Crystal, Symmetry, Method, Atomic volume [Å³/atom]
Zn15SnSi8O32, P1, ML-r²SCAN+rVV10, 12.2
CsMgOF, Pnma, ML-DFT (r2SCAN), 18.7
RbLi2PS4, I-42m, ML-r²SCAN+rVV10, 22.3
Sr3Si5, Cmcm, ML-DFT (r2SCAN), 24.8